Estimates, from a fitted model

ML-estimated a-axis length [Å]
Li3Mn2LuO6 (P3_112) is 5.23
GeAs2O7 (P6_3) is 6.28
PrFe3 (R-3m) is 5.45
Rb2HgI4 (P31c) is 8.4
V0.99Nb0.01Te (P6_3/mmc) is 3.92
ScSnAg2 (Fm-3m) is 6.7
Cs3CoC6N6 (P-31m) is 8.9
CeRhTl0.05Pb0.95 (P-62m) is 8.1